Estimates, from a fitted model

For each compound: ML-estimated band gap [eV]; ML-estimated formation enthalpy [eV/at.]
InAg1.75Sb5.75Se10.95O0.05: 0.92, -0.28
Ba4K10Ge4S17: 3.58, -1.48
Ni0.92Co0.08B4O7: 4.42, -2.47
CoPbS2O8: 3.91, -1.55
Ir0.94Pt0.06S2 [Pa-3, no. 205]: 0.89, -0.46
SrPO2N: 5.84, -2.46
Rb6ScV3Li4S14: 1.84, -1.38
Sr3Bi2Te4Se3O21: 3.41, -1.59
FeS0.15Se0.85: 0.74, -0.39
Cs2LuCuCl6: 4.66, -2.18
Ca0.75Zn0.25F2: 9.53, -3.84
Y0.9Ba0.25Cr0.75Ni0.1O3: 2.49, -3.15
RbEuSnS3.92Se0.08 [P212121, no. 19]: 1.60, -1.36
Ge0.03Pb0.97Se0.98S0.02: 0.24, -0.49
CsSe2O6: 3.91, -1.03
CsCl0.94O0.06: 6.34, -2.21
MnAg2O3: 1.22, -1.01
Li2Ti6O12.35S0.65: 2.73, -3.10
Cu1.194K0.796Zn1.03Sn0.99Se4: 1.30, -0.69
Gd0.9Lu0.1H2NO5: 4.87, -1.59
MgIn1.4Ga0.6Se4: 2.23, -0.89
LaGaTeO6: 4.56, -2.34
Li0.05Cu1.95HgI4: 1.93, -0.38
CdNi3S4 [P63mc, no. 186]: 0.91, -0.49